These notes report only estimates from a machine-learned model of what the named methods would give, not calculations or measurements. Some random noise has been added.

In the ML-hybrid DFT (HSE06) description of the Bi_{Se}–Ta_{i} complex in 2H-WSe2, the pairing energy for neutral defects (> 0 is attractive) is 1.0 eV.
With the ML-hybrid DFT (HSE06) functional, the E_bind (isolated defects minus complex) for neutral defects for the complex formed by interstitial Zn and interstitial F (Zn_{i}–F_{i}) in zinc-blende GaSb works out to about 1.0 eV.
Applied to the platinum(001)/C54-structured titanium disilicide (001) boundary decorated with B at a dose of 1.4e15 cm^-2 (remark: this method has passed no lab check, and failed one on pairs that react), ML-r2SCAN+rVV10 gives the interfacial work of separation (both surfaces relaxed, impurity retained by the one that binds it more strongly) as 2.7 J/m2.
Modelling a vacancy decorated with three Mg on adjacent substitutional sites in Si with an extra vanadium atom between lattice sites attached with ML-hybrid DFT (HSE06), one finds that the interstitial detachment energy (cost of moving the added interstitial far from the cluster, all species neutral) is 1.8 eV.
The ML-r2SCAN+rVV10 number for the interfacial work of separation of an overlayer of platinum(001) on strontium fluoride (111) with 8.7e14 atoms/cm² of F at the buried interface (remark: this method failed a lab check: a work of adhesion's change between two substrates) is 0.82 J/m2.
The ML-r2SCAN+rVV10 data give the relaxed work of separation (cost per unit area of detaching the film, with the impurity on the more favourable face) for CuAu(101) on Ru-terminated ruthenium monosilicide (111) with 6.8 atoms of P per square nanometre trapped beneath the film (remark: this method has passed no lab check, and failed one on pairs that react) as 1.54 J/m2.
The ML-DFT (r2SCAN) functional places the relaxed adhesion energy (work per area to split the interface, minimized over which surface keeps the impurity) for the interface between bismuth(0001) and cobalt disilicide (110) containing an amount of S equivalent to 0.57 ML (remark: not checked against measurements) at 0.1 J/m2.
In this work, the pair binding energy (energy cost of separating the pair) for neutral pair from neutral constituents for V_S–Hf_i in molybdenite (MoS2) (P63/mmc) at the ML-hybrid DFT (HSE06) level is 1.8 eV.
The ML-hybrid DFT (HSE06) functional places the cumulative binding energy for a dopant-vacancy complex of composition NSn3V in Ge (remark: all defects neutral) at about 3.14 eV.
Q: What is the ML-DFT (r2SCAN) dopant segregation energy for interstitial Nb at an interface site in the amorphous In0.9P0.1O1.6/silicon(100) stack (remark: an idealized interface; a learned potential made the glass)? A: -0.4 eV.
With the ML-hybrid DFT (HSE06) functional, the E_bind for neutral pair from neutral constituents (positive means attraction) for a complex of interstitial Hf and substitutional F in Si works out to about 2.69 eV.
